Rough figures, taken from calculations and perturbed at random

* β-Ga2O3 (C2/m), Ta_{i} diffusion, charge state +3: approximate HSE06 (remark: In r2SCAN a form with the displaced host atom further from the guest, or the host further rearranged, lies up to 0.5 eV below the lowest compact form) energy barrier for migration along [0 0 1] 1.24 eV
* m-HfO2, indium–fluorine complex (In_{Hf}–F_{O}): approximate HSE06 binding energy Eb (positive means attraction) for neutral pair from neutral constituents 5.53 eV
* hexagonal La2O3, hydrogen–zirconium complex (H_{i}–Zr_{La}): approximate HSE06 binding energy Eb (positive means attraction) for Zr_{La}[−] + H_{i}[−] → (Zr_{La}-H_{i})[2−] 0.37 eV
* cassiterite (SnO2), tantalum–gallium complex (Ta_{Sn}–Ga_{Sn}): approximate HSE06 binding energy Eb (positive means attraction) for Ga_{Sn}[0] + Ta_{Sn}[+] → (Ga_{Sn}-Ta_{Sn})[+] 0.03 eV
* wurtzite GaN (P6_3mc), Pt_{i} diffusion, charge state 0: approximate r2SCAN ΔEm for migration in the (0 0 1) plane 0.63 eV
* rock salt MgO (Fm-3m), K_{i} diffusion, charge state +1: approximate r2SCAN (remark: The lowest form's or the saddle's largest moves, in the smaller cell and then in HSE06, add up to over 0.8 Å, so HSE06's value is less sure) 3D migration barrier 1.25 eV
* α-quartz SiO2 (P3_221), vacancy–arsenic complex (V_{Si}–As_{Si}): approximate HSE06 (remark: As_Si–v_Si(-3) may not be converged; As_Si–v_Si(-5) can rearrange into a lower defect; the host may rearrange around As_Si–v_Si(-5); As_Si–v_Si(-5) may not be converged) trap depth Ec − Et (3−/5−) 0.95 eV
* zinc blende AlAs (F-43m), Au_{i} diffusion, charge state +1: approximate HSE06 3D migration barrier 0.02 eV
* zinc blende GaP (F-43m), diffusion of gallium-site yttrium via gallium vacancies, charge state -3: approximate HSE06 3D migration barrier 2.1 eV
* HfSiO4 (I4_1/amd), vacancy–silicon complex (V_{Hf}–Si_{Hf}): approximate HSE06 binding energy Eb (positive means attraction) for Si_{Hf}[0] + V_{Hf}[2−] → (Si_{Hf}-V_{Hf})[2−] 2.57 eV
* tetragonal GeO2, vacancy–arsenic complex (V_{O}–As_{Ge}): approximate HSE06 binding energy Eb (positive means attraction) for Fermi level at the conduction band minimum 1.58 eV
* diamond-cubic C (Fd-3m), B_{i} diffusion, charge state -1, unpaired electrons: 2: approximate HSE06 3D migration barrier 3.85 eV